ML-r2SCAN+rVV10 gives bilayer PbSe (remark: this method failed a lab check) a work of separation of 0.36 J/m².